Estimates from a network trained on simulations for real and hypothetical materials (not calculations).

W3Nb on amorphous ZrO2 by ML-r²SCAN (remark: a learned potential made the glass; this method failed a lab check) → effective work function 3.97 eV